compound; space group; system; method; remark; (+1/0) level relative to the valence band maximum [eV]
triclinic C14H10IN3O2; P-1, No. 2; H monovacancy; ML-HSE06; further charges may be stable; 1.04
InAlN2; Pna21; interstitial H; ML-DD-RSH-CAM; further charges may be stable; 3.10
monoclinic BaPt2P3; P2_1/c, No. 14; S at the P position; ML-HSE06; further charges may be stable; 0.44
rhombohedral Sr6CaZr(BO3)6; R-3, No. 148; Co at the Ca position; ML-HSE06; further charges may be stable; 1.14
tetragonal tricadmium silicate; P4/nmm, No. 129; F at the O position; ML-HSE06; further charges may be stable; 2.53
KNbF6; I-4; S on F's site; ML-DD-RSH-CAM; further charges may be stable; 6.43
monoclinic Bi4NbO7Cl3; Pc, No. 7; F at the O position; ML-r2SCAN with HSE06 band edges; further charges may be stable; 2.90
orthorhombic copper aluminum disulfide; C222, No. 21; S-on-Al antisite; ML-HSE06; further charges may be stable; 0.27
Li7TaO6; R3; Mg on Ta's site; ML-r2SCAN with HSE06 band edges; further charges may be stable; 1.14
monoclinic potassium hexaiodotellurate; P2_1/c, No. 14; interstitial H atom; ML-HSE06; further charges may be stable; 1.24
Ca3Si2As4; P21/c; As vacancy; ML-DD-RSH-CAM; further charges may be stable; 1.51
triclinic Y2W2O9; P-1, No. 2; O self-interstitial; ML-HSE06; further charges may be stable; 1.44
tetragonal Cu2NiPS4; I-4, No. 82; Cu-on-Ni antisite; ML-DD-RSH-CAM; further charges may be stable; 0.50
Sr4O(SeO3)Se2; Pm; N on O's site; ML-r2SCAN with HSE06 band edges; further charges may be stable; 0.70
trigonal CdNbSbO6; P-31c, No. 163; O self-interstitial; ML-r2SCAN with HSE06 band edges; further charges may be stable; 1.38
orthorhombic AlSbSe3; Cmc2_1, No. 36; vanadium at the Al position; ML-HSE06; further charges may be stable; 0.01
CaTi2O4-type magnesium aluminate; -; Cr at the Mg position; ML-r2SCAN with HSE06 band edges; further charges may be stable; 3.74
triclinic Cs3TlIn4P2Se6; P-1, No. 2; Mn at the In position; ML-r2SCAN with HSE06 band edges; further charges may be stable; 0.42
tetragonal manganese dioxide; P4_2/mnm, No. 136; Mn monovacancy; ML-HSE06; further charges may be stable; 0.73
cubic sodium oxide; Pn-3m, No. 224; Sr at the Na position; ML-r2SCAN with HSE06 band edges; further charges may be stable; 2.99
orthorhombic Mg3Ga2F12; Pnnm, No. 58; F monovacancy; ML-r2SCAN with HSE06 band edges; further charges may be stable; 6.18
orthorhombic SrTeS3; Pnma, No. 62; Te monovacancy; ML-HSE06; further charges may be stable; 0.80
orthorhombic strontium bismuth tantalate; Cmc2_1, No. 36; N at the O position; ML-r2SCAN with HSE06 band edges; further charges may be stable; 1.18
BaMg2Sb2; P-3m1; Sc on Ba's site; ML-HSE06; further charges may be stable; 1.12